Sr3Th2PbO8 [Pnc2] by ML-HSE => refractive index 2.00
W₅Be₄B₂ [I4/mmm] by ML-r²SCAN => resistivity times mean free path 16.2 ×10⁻¹⁶ Ω m²
Bi₁₁CrF₃₆ [C2] by ML-GGA-PBEsol => lead of parallel spins over the best other order -1 meV per magnetic atom
V₆NPd [Pm3̄] by ML-r²SCAN => universal anisotropy index 0.140